Neural-network predictions for possibly hypothetical materials (not first-principles results):

We ran ML-DFT (r2SCAN) on SrLa3V8 in P3m1 and found that its width of hyperbolic range is 0.000 eV.
We ran ML-DFT (r2SCAN) on monoclinic Mg₂As₃Al₂ in C2/m and found that its width of hyperbolic range is 0.225 eV.
When VB4Ga in Cmmm is calculated with ML-DFT (r2SCAN), the width of hyperbolic range is 0.000 eV.
When monoclinic Pd₃BaLi₉ in C2/m is calculated with ML-DFT (r2SCAN), the width of hyperbolic range is 0.000 eV.
When rhombohedral InCu₅Ca in R-3m is calculated with ML-DFT (r2SCAN), the width of hyperbolic range is 0.000 eV.
When RbSr2MgCo2O7 in P4/mmm is calculated with ML-DFT (r2SCAN), the width of hyperbolic range is 0.462 eV.
We ran ML-DFT (r2SCAN) on Zr3PdCu2Al3 in P-62m and found that its width of hyperbolic range is 0.000 eV.
We ran ML-DFT (r2SCAN) on tetragonal InZrPdGe in P4/nmm and found that its width of hyperbolic range is 0.000 eV.
When orthorhombic Au₃CoGa₁₆Al₈ in Cmcm is calculated with ML-DFT (r2SCAN), the width of hyperbolic range is 0.000 eV.
We ran ML-DFT (r2SCAN) on hexagonal SnPt₃BaB in P6/mmm and found that its width of hyperbolic range is 0.000 eV.
We ran ML-DFT (r2SCAN) on WSb4Al3 in P4/mmm and found that its width of hyperbolic range is 0.000 eV.
We ran ML-DFT (r2SCAN) on Zn3In12Cl in P1 and found that its width of hyperbolic range is 0.000 eV.
When tetragonal In₄CuTi₅ in P4/mmm is calculated with ML-DFT (r2SCAN), the width of hyperbolic range is 0.000 eV.
When orthorhombic CoFeHfLaGe₄ in Amm2 is calculated with ML-DFT (r2SCAN), the width of hyperbolic range is 0.000 eV.
We ran ML-DFT (r2SCAN) on hexagonal Zr₄Y₃ in P6₃/m and found that its width of hyperbolic range is 0.000 eV.
When tetragonal Zn₂AuCaP in I4mm is calculated with ML-DFT (r2SCAN), the width of hyperbolic range is 0.126 eV.
When La5Zn6Sn6Au7 in Cm is calculated with ML-DFT (r2SCAN), the width of hyperbolic range is 0.000 eV.
We ran ML-DFT (r2SCAN) on AlSi2 in P6/mmm and found that its width of hyperbolic range is 0.027 eV.
When orthorhombic ErGeSi in Cmcm is calculated with ML-DFT (r2SCAN), the width of hyperbolic range is 0.000 eV.
When Ba3As2Zn7 in C2/m is calculated with ML-DFT (r2SCAN), the width of hyperbolic range is 0.001 eV.
When tetragonal CuGeAs₂ in I-42d is calculated with ML-DFT (r2SCAN), the width of hyperbolic range is 0.000 eV.
When hexagonal Pt₂Cd₈Al₂Na in P6₃mc is calculated with ML-DFT (r2SCAN), the width of hyperbolic range is 0.000 eV.
When ZrZnInGe3Ir4 in P-3m1 is calculated with ML-DFT (r2SCAN), the width of hyperbolic range is 0.000 eV.
We ran ML-DFT (r2SCAN) on monoclinic Zn₄Eu₃Si₆ in C2/m and found that its width of hyperbolic range is 0.000 eV.